Crystal & Space group & Method & Static ε$_{r}$ \\
\hline
La$_{2}$ScSb$_{3}$Pd$_{3}$O$_{18}$ & P2/c, monoclinic & ML-r2SCAN and HSE06 & 14.4 \\